Surrogate-model predictions

Within surrogate HSE06, the Mn-Ni pair (Mn_Al–Ni_Al) in w-AlN (remark: shallow levels aren't counted) is found to have an E(0/+) - E_VBM of 1.24 eV.